formula; space group; system; theory; lattice contribution to the thermal diffusivity [mm²/s]
Li2MnNi3Bi2O10; P1; at 300 K; ML-r²SCAN+U; 1.51
SbTe6Br3; R-3c; at 300 K; ML-r²SCAN+rVV10; 0.57
CsYCdS3; #63; at 300 K; ML-r²SCAN+rVV10; 1.35
Ca3TeSe2; Cc; at 300 K; ML-r²SCAN+rVV10; 1.91
MnGa2SSe3; #1; at 300 K; ML-r²SCAN+rVV10; 4.6
BaHfCl6; #14; at 300 K; ML-r2SCAN; 0.386
AlV4GaAg2O14; #5; at 300 K; ML-r²SCAN+U; 0.50
Cu16Mo7O32Te; #23; at 300 K; ML-r²SCAN+U; 0.386
Cs2Hf3UCl4O9; #141; at 300 K; ML-r²SCAN+rVV10; 0.96
ordered Mg0.2Zn0.8Se; #160; at 300 K; ML-r²SCAN+rVV10; 8.2
Ba2SrCrO6; #225; at 300 K; ML-r2SCAN; 0.82
ordered Sn0.25Si0.75O2; #154; at 300 K; ML-r2SCAN; 1.19
La2MnMgAs2O2; #115; at 300 K; ML-r2SCAN; 4.3
Ba11In6Sn2P16; #99; at 300 K; ML-r²SCAN+rVV10; 1.09
Ca2NiCrO6; #1; at 300 K; ML-r²SCAN+U; 1.14
Hg3Al2Se6; R3; at 300 K; ML-r2SCAN; 0.385